A fitted model's guesses for possibly hypothetical materials (not first-principles results):

Task: estimate the ML-r2SCAN+U result for InFeF6 (space group R-3) (at a temperature of 300 K).
Answer: four-phonon percentage of the total scattering rate of heat-carrying phonons 12.9